| Compound | Functional | Interfacial separation [angstrom] |
|---|---|---|
| interface between molybdenum(110) and strontium fluoride (111) | ML-r²SCAN+rVV10 | 2.29 |